Estimates, from a fitted model

For each compound: ML-estimated band gap energy [eV]; ML-estimated volume per atom [Å³]; ML-estimated bulk modulus B [GPa]; ML-estimated formation enthalpy [eV/atom]; ML-estimated melting point T_m [K]
Li2MgPdSe4 (space group Pc, monoclinic) = 1.07 20.7 42.6 -0.95 978
TmV2BiSe8 = 0.56 24.3 42.4 -0.83 1180
Ga4GeSr4S12 = 3.28 23.8 43.7 -1.49 1343
K2.76Rb0.24LuV2O8 = 3.59 16.32 49.4 -2.73 1508
Na0.9K0.1TaO3 (space group R3c, rhombohedral) = 4.03 12.15 166 -2.88 1926
Cr1.48Fe0.52O3 = 2.00 9.93 206 -2.20 2109
Zr0.7Cd0.3O2 = 4.31 12.12 174 -3.13 2051
NiFe1.35Al0.65O4 = 2.08 9.99 190 -2.00 1799
Lu2BeS4 = 3.07 21.2 78 -1.95 1845
Ag0.8Cu0.2Zn2InS4 (space group F-43m) = 2.04 21.5 64 -0.76 1389
C0.96P0.04O = 4.48 16.47 4.85 -0.41 222
KCdI3 = 3.09 38.1 15.7 -1.10 640
Li2NaAs = 1.76 18.28 30.7 -0.71 1127
Sr2Ho2Hf2Zn2S11 = 2.14 22.1 66 -1.92 1646
MgSnAs2 = 1.11 27.1 54 -0.37 1051
Li3Cr2P3S12 = 1.59 20.8 27.1 -0.80 983
In2PtSe4 = 1.14 25.7 34.7 -0.55 1216
AgPrGeS4 = 2.59 22.6 47.5 -1.13 1245
Cd0.92Be0.08SnP2 = 1.25 24.6 65 -0.18 1061